Estimates, from a fitted model

For each compound: ML-estimated atomic volume [Å³]; ML-estimated formation energy [eV/atom]
EuS6Cl3: 25.8 -0.8
Au$_2$BrO$_4$Sm: 16.13 -1.4
C$_{8}$O$_{8}$Cs$_{2}$S: 15.19 -0.9
Zr$_{4}$Hg$_{11}$As$_{4}$Br$_{16}$ (C2/m): 30.0 -0.9
LaCuBi$_{2}$ (P4/nmm): 26.2 -0.64
CrSe$_{0.5}$S$_{0.5}$BrO$_{3}$: 16.74 -1.5
K2SrCu0.95Co0.05N6O12: 13.61 -0.9
ZnIn$_{2}$SnAs$_{4}$: 26.5 -0.26
AuAlCl$_{6}$: 26.8 -1.0
V$_{2}$BAs$_{3}$O$_{12}$: 12.37 -1.9
ZnCu$_{3}$N: 11.70 0.05
Tl$_{2}$InH$_{2}$Cl$_{5}$O: 23.2 -1.1
Lu$_{6}$Sb$_{2}$Ta: 25.8 -0.61
NaRb$_{2}$PO$_{4}$: 16.19 -2.5
Li$_{2}$TiAg$_{2}$Se$_{4}$: 22.8 -0.9
Ba$_{5}$Li$_{2}$S$_{3}$O$_{15}$: 14.38 -2.7